Within ML-r2SCAN, Sr3La6Lu10Ge5Te6S8 (space group P-3m1) is found to have an estimated bandgap energy of 0.0 eV. Within ML-r2SCAN, quasi-harmonic to first order, YB2C (space group R-3m) is found to have an average linear CTE at room temperature (r2SCAN) of 6 ×10⁻⁶ K⁻¹.